crystal, space group, theory, remark, result
ML MoS2/Cu(111) interface, -, ML-r2SCAN+rVV10, -, unrelaxed work of separation 1.00 J/m²
WCuBa2O6, P-1, ML-DFT (r2SCAN), -, predicted band gap 1.17 eV
LiNa2Si2B6, P-3m1, ML-DFT (r2SCAN), without LO-TO splitting, highest zone-center phonon frequency 1084 cm⁻¹
FePTe2, C2/m, ML-r2SCAN+U, -, shear modulus 17.4 GPa